Surrogate-model predictions

Al3Sc(111) on YAlO3(100) (orthorhombic perovskite structure) was studied in ML-estimated r²SCAN+rVV10 (remark: this method failed a lab check: a work of adhesion's change between two substrates), where its work of separation W_sep equals 1.5 J m-2.
Within ML-estimated r²SCAN+rVV10, Fd-3m Bi2Ir2O7(111) on Pnma GeS(100) (remark: this method failed a lab check: work of separation) is found to have a work of separation W_sep of 1.2 J m-2.
Within ML-estimated r²SCAN+rVV10, GeO2 (110) (rutile structure) with a Ca (001) overlayer (remark: this method failed a lab check: a work of adhesion's change between two substrates) is found to have a work of separation W_sep of 2.6 J m-2.
Within ML-estimated r²SCAN+rVV10, Mo-terminated Mo3Si (110) (A15 type) with a Sc (0001) overlayer (remark: this method has passed no lab check, and failed one on pairs that react) is found to have a work of separation W_sep of 4 J m-2.